| crystal | theory | remark | Schottky barrier Φn [eV] |
|---|---|---|---|
| PtGe2–O-terminated diamond(111) interface | ML-r2SCAN with HSE06 band edges | this method failed a lab check | 4.07 |
| LaTe–ZnO(000-1) interface | ML-r2SCAN with HSE06 band edges | this method failed a lab check | 0.28 |
| Er–4H-SiC(0001) interface | ML-r2SCAN with HSE06 band edges | this method failed a lab check; 4f levels left out | 1.20 |
| RuGa–AlGaSb2(001) interface | ML-r2SCAN with HSE06 band edges | this method failed a lab check | 0.57 |